Neural-network predictions (not calculations).

ML-DFT (r2SCAN) run on Ba2Pt7NiP3 [I-4m2], (114) surface finished: work function = 3.85 eV
ML-r2SCAN+rVV10 run on orthorhombic Rb₃YSb₂ [No. 72] finished: hole mass = 0.94 m_e
ML-r2SCAN+rVV10 with HSE06 band edges run on GaSb(100) contacted by Nb₃Se₄(10-10) (remark: this method failed a lab check) finished: electron barrier = 0.54 eV
ML-DFT (r2SCAN) run on (100)-oriented tetragonal LiZn₄AlF₁₂ surface [No. 109] finished: ionization energy = 8.70 eV
ML-DFT (r2SCAN) run on ZnGaSbSe [Pmm2], (112) surface finished: surface energy = 0.46 J/m2
ML-DFT (r2SCAN) run on orthorhombic Ag₄GeS₄ [No. 62] finished: static dielectric constant = 13.2
ML-DFT (r2SCAN) run on (10-1)-oriented monoclinic Li₇Al₂CdAg₃Hg₇Bi₂₁ surface [No. 6] finished: surface energy = 0.27 J/m2
ML-r2SCAN+rVV10 with HSE06 band edges run on tetragonal HgCd₃Te₄ [No. 121], F(Te), in the growth that favours it most (remark: further charges may be stable) finished: formation energy with Fermi level in mid gap = 1.35 eV